Estimates for ideal, clean interfaces

film of Ru(10-10) [P63/mmc] on YMg(100) [Pm-3m]; estimated r2SCAN+rVV10; W_sep 3.83 J m⁻²
film of NbSe2(0001) [P63/mmc] on PdGe(011) [Pnma]; estimated r2SCAN+rVV10; W_sep 0.97 J m⁻²